Values estimated by a neural network for materials that may not exist.

[ML-PBEsol + SOC] titanium monosilicide (TiSi) (No. 62): electrical resistivity at 300 K = 21.5 uOhm cm
[ML-r2SCAN+rVV10 with HSE06 band edges] V₂O₅(001)/Rh(111) interface: ΦBn = 0.49 eV
[ML-hybrid DFT (HSE06)] Bi₂Y₃La₃S₁₂ (No. 156): high-frequency dielectric constant = 7.00
[ML-GW (G₀W₀@r2SCAN)] Au₄O₆H₂S (No. 166): estimated energy band gap = 2.48 eV
[ML-r2SCAN+rVV10] Be(H2PO2)2 (P41212) (remark: without LO-TO splitting): maximum zone-center phonon frequency (no LO-TO splitting) = 2452 cm-1
[ML-r2SCAN with HSE06 band edges] AZTS (Ag₂ZnSnS₄) (No. 121), antimony on the tin site (Sb_{Sn}) (remark: further charges may be stable): E(+1/0) - E_VBM = 0.84 eV
[ML-r2SCAN with HSE06's shift] non-crystalline Nb₆₆P₃₀In₄ (remark: a learned potential made the glass; this method failed a lab check): estimated optical band gap (Tauc) = 2.95 eV
[ML-r2SCAN+rVV10] 1L-α-In₂Se₃ (tetrahedral In down) supported on IrO₂(110): work of adhesion W_adh for rigid separation = 1.08 J/m2
[ML-r2SCAN+rVV10] stannic sulfide (SnS₂) (No. 164), (0001) slab: ionisation energy = 7.03 eV
[ML-r2SCAN+rVV10] 1L-WSe₂ supported on Re(0001): work of adhesion W_adh for rigid separation = 1.17 J/m2
[ML-DFT (r2SCAN)] AuPt₂PdOs₂Y (No. 8): bulk modulus K = 210 GPa
[ML-r2SCAN+rVV10] C₅₃B₄₇ glass (3.354 g/cc) (remark: a learned potential made the glass): elastic modulus = 695 GPa
[ML-r2SCAN+rVV10 with HSE06 band edges] ZnWO₄(110) with a CdSnP₂(100) overlayer: valence band offset Ev(CdSnP₂) − Ev(ZnWO₄) = 3.05 eV
[an ML model of a learned potential] SiO₂–SrO–La₂O₃–Al₂O₃ glass (58.5 mol% SiO₂, 35.1 mol% SrO, 3.2 mol% La₂O₃, 3.2 mol% Al₂O₃): density = 3.40 g/cm^3
[ML-r2SCAN+rVV10 with HSE06 band edges] C2/c Pd5B2(100) on I23 Bi12GeO20(100) (remark: this method failed a lab check): ΦBn = 1.03 eV
[ML-DFT (r2SCAN)] Pu₃ScK₂O₁₂ (No. 12): electron effective mass m* = 4.3 m_e